A fitted model's guesses for real and hypothetical materials:

We ran ML-r2SCAN+rVV10 on P63/mmc VP(10-10) on Pnma CsPbBr3(010) (remark: this method failed a lab check) and found that its work per unit area to separate the interface into two free surfaces is 0.56 J m⁻². When tetragonal Sn (100)/hexagonal Ti2GaC (0001) is calculated with ML-r2SCAN+rVV10 (remark: this method failed a lab check), the work per unit area to separate the interface into two free surfaces is 3.39 J m⁻². When Fm-3m AgCl(100) on P63/mmc InGaO3(10-10) is calculated with ML-r2SCAN+rVV10 (remark: this method failed a lab check), the work per unit area to separate the interface into two free surfaces is 0.84 J m⁻². We ran ML-r2SCAN+rVV10 on trigonal Cs2PtC2 (10-10)/hexagonal TaB2 (0001) (remark: this method failed a lab check) and found that its work per unit area to separate the interface into two free surfaces is 0.66 J m⁻². When trigonal MgI2 (0001)/tetragonal CaZnF4 (112), fit 2 is calculated with ML-r2SCAN+rVV10 (remark: this method failed a lab check), the work per unit area to separate the interface into two free surfaces is 0.19 J m⁻². When P4/mbm Hf3Si2(100) on Fm-3m HfN(100) is calculated with ML-r2SCAN+rVV10 (remark: this method failed a lab check), the work per unit area to separate the interface into two free surfaces is 2.84 J m⁻². We ran ML-r2SCAN+rVV10 on rhombohedral PtCoO2 (0001)/orthorhombic InGaN2 (100) [wurtzite (11-20)] (remark: this method failed a lab check) and found that its work per unit area to separate the interface into two free surfaces is 3.84 J m⁻². When Cmcm Y3Ge4(001) on P-1 HfZrO4(101) [baddeleyite (-101)] is calculated with ML-r2SCAN+rVV10 (remark: this method failed a lab check), the work per unit area to separate the interface into two free surfaces is 1.61 J m⁻².